Estimates for ideal, clean interfaces

formula	method	remark	work of separation W_sep [J/m2]
P4/mmm MnPt(110) on I4/mcm Zr2Si(211)	estimated r2SCAN+rVV10	-	3.88
tetragonal BaTe2(112) on rhombohedral RbSmSe2(10-11)	estimated r2SCAN+rVV10	-	0.48
Pm-3m ZrRh3(110) on R-3m SrCN2(01-12)	estimated r2SCAN+rVV10	this method failed a lab check: work of separation	1.7
Fm-3m Ca(111) on Fm-3m Co2MnAl(110)	estimated r2SCAN+rVV10	-	2.22
Cmc21 Zn2PN3(100) on F-43m GaP(110)	estimated r2SCAN+rVV10	-	0.99
tetragonal FeNi(101) on PuBr3-type DyCl3(010)	estimated r2SCAN+rVV10	this method failed a lab check: work of separation	0.88
hexagonal LaZn5(11-21) on hexagonal TaB2(10-12)	estimated r2SCAN+rVV10	-	3.02
I4/mmm Pt2Si(112) on P4/nmm BiOCl(001)	estimated r2SCAN+rVV10	this method failed a lab check: work of separation	0.38
trigonal SrMg2Sb2(0001) on tetragonal Sr4P2O(101)	estimated r2SCAN+rVV10	-	1.07
R-3m RbTmO2(10-14) on P3121 BeF2(10-11)	estimated r2SCAN+rVV10	-	0.82
R-3m PtCoO2(11-20) on Fm-3m Ag(100)	estimated r2SCAN+rVV10	-	1.81
tetragonal YB4(001) on pyrochlore Bi2Ru2O7(100)	estimated r2SCAN+rVV10	-	4.33
rock-salt NdS(100) on rock-salt NaI(100)	estimated r2SCAN+rVV10	this method failed a lab check: work of separation	0.33
cubic Pd3Sn(100) on orthorhombic ZrPtGe(101)	estimated r2SCAN+rVV10	-	3.6
P63/mmc Ru(10-10) on I222 Ag2BaSnSe4(010)	estimated r2SCAN+rVV10	this method failed a lab check: work of separation	2.26
P-3m1 Ta2C(0001) on P-3m1 SrZn2P2(0001)	estimated r2SCAN+rVV10	this method failed a lab check: work of separation	2.62
cubic YIr2(111) on fcc Ag(111)	estimated r2SCAN+rVV10	-	2.53
cubic LuMg(100) on tetragonal AgGaSe2(103)	estimated r2SCAN+rVV10	this method failed a lab check: work of separation	3.2
cubic Ir(110) on monoclinic Bi2Se3O10(100)	estimated r2SCAN+rVV10	this method failed a lab check: work of separation	1.81
Pm-3m PdCu3(100) on Pna21 CdP2(100)	estimated r2SCAN+rVV10	this method failed a lab check: work of separation	2.01
rhombohedral B6As(0001) on cuprite Cu2O(111)	estimated r2SCAN+rVV10	-	2.93
Fm-3m ThSe(100) on P41212 Ti5Si4(001)	estimated r2SCAN+rVV10	-	2.04
bcc Mo(110) on cubic LaB6(111)	estimated r2SCAN+rVV10	-	3.51
cubic BaTe(100) on SiO2(100) [P41212]	estimated r2SCAN+rVV10	-	1.74
cubic Ti2C(111) on hexagonal Mg(10-10)	estimated r2SCAN+rVV10	-	2.91
P6/mmm TiB2(10-11) on Fm-3m MgO(100)	estimated r2SCAN+rVV10	this method failed a lab check: work of separation	0.84
cubic LaPd3(110) on trigonal Zr5Te6(11-20)	estimated r2SCAN+rVV10	-	2.43
Pm-3m Ti3InN(110) on Fm-3m PbTe(110)	estimated r2SCAN+rVV10	this method failed a lab check: work of separation	1.9
β′-TaRu(111) on cubic CoGa(110)	estimated r2SCAN+rVV10	-	4.12
V(110) on top of ZnTiO3(10−14)	estimated r2SCAN+rVV10	this method failed a lab check: a work of adhesion's change between two substrates	3.18
monoclinic Pd5B2(100) on B2 TbMg(110)	estimated r2SCAN+rVV10	-	3.27
hexagonal Sr3GaN3(0001) on trigonal AgScSe2(0001)	estimated r2SCAN+rVV10	-	1.44